# ML estimates (not simulated directly)

[ML-r2SCAN with HSE06 band edges] FePt contact to Ge(001) (remark: this method failed a lab check): electron Schottky barrier = 0.62 eV
[an ML model of a dielectric-dependent hybrid with spin–orbit coupling] AgTa0.75Nb0.25O3/Ba0.5Sr0.5TiO3 heterojunction, (001) orientation, at the in-plane lattice constant of SrTiO3 (remark: this method failed a lab check): conduction band discontinuity ΔEc (positive if higher in Ba0.5Sr0.5TiO3) = 0.04 eV